These calculated values have been blurred a little, so none is exact

Si, oxygen–lithium defect pair (O<sub>i</sub>–Li<sub>i</sub>) by approximate HSE06 hybrid DFT → binding energy (positive if they attract) (Li_i(+1) + O_i(0) → Li_i–O_i(+1)) 0.14 eV